ML estimates for materials that may not exist (not first-principles results):

| Compound | Theory | Remark | Result |
|---|---|---|---|
| GaAs/In0.75Al0.25P on Ge(110) | ML-HSE06 + spin-orbit coupling | this method failed a lab check | ΔEv (GaAs relative to In0.75Al0.25P) 0.46 eV |
| junction between Cd0.0625Hg0.9375S0.9375Te0.0625 and GaAs1−xSbx (x = 0.9375), pseudomorphic on InP(001) | ML-HSE06 + spin-orbit coupling | this method failed a lab check | ΔEv (Cd0.0625Hg0.9375S0.9375Te0.0625 relative to GaAs0.0625Sb0.9375) -1.11 eV |
| junction between ZnxCd1−xSe (x = 0.4375) and In0.1875Al0.8125As0.8125P0.1875, pseudomorphic on AlP(001) | ML-HSE06 + spin-orbit coupling | this method failed a lab check | ΔEv (Zn0.4375Cd0.5625Se relative to In0.1875Al0.8125As0.8125P0.1875) -0.35 eV |
| junction between InxAl1−xAs (x = 0.4375) and AlxGa1−xAs (x = 0.75), pseudomorphic on In0.8125Ga0.1875P(001) | ML-HSE06 + spin-orbit coupling | this method failed a lab check | ΔEv (In0.4375Al0.5625As relative to Al0.75Ga0.25As) 0.04 eV |